Properties predicted by machine learning for materials that may not exist.

Formula; Theory; Remark; Barrier height Φ_Bn [eV]
SrSn2As2(0001)/BeSiN2(010) Schottky contact; ML-r2SCAN+rVV10 with HSE06 band edges; this method failed a lab check; 3.44
LaNi2(111)/AgInSe2(110) Schottky contact; ML-r2SCAN+rVV10 with HSE06 band edges; this method failed a lab check; -0.27
NbPd3(101)/NaScO2(10-14) Schottky contact; ML-r2SCAN+rVV10 with HSE06 band edges; this method failed a lab check; 1.49
Nb(110)/BaO2H2(10-1) Schottky contact; ML-r2SCAN+rVV10 with HSE06 band edges; this method failed a lab check; 1.75
AcH2(111)/ZnSb2O6(101) Schottky contact; ML-r2SCAN+rVV10 with HSE06 band edges; this method failed a lab check; -0.50
SmRh(110)/Ge(100) Schottky contact; ML-r2SCAN+rVV10 with HSE06 band edges; "this method failed a lab check; 4f levels left out"; 0.55
Y2C(0001)/BiCuS2(001) Schottky contact; ML-r2SCAN+rVV10 with HSE06 band edges; this method failed a lab check; 0.04
P4/mmm MnPd(001) on R-3m Ba3V2O8(0001); ML-r2SCAN+rVV10 with HSE06 band edges; this method failed a lab check; 0.75